orthorhombic ordered Rb0.75Li0.25Sn [Cmcm]; ML-DFT-r2SCAN; hole eff. mass 0.77 m_e